Surrogate-model predictions for materials that may not exist

an ML model of a dielectric-dependent hybrid + SOC run on NaSbO₃–NaTaₓSb₁₋ₓO₃ (x = 0.5) heterointerface, (001) orientation, at the in-plane lattice constant of NaSbO₃ (remark: this method failed a lab check) finished: valence band step from NaTa₀.₅Sb₀.₅O₃ to NaSbO₃ = -0.1 eV
ML-r2SCAN meta-GGA run on monoclinic C3 Hf4 P3 Ta2 in C2/c finished: formation energy = -1.1 eV per atom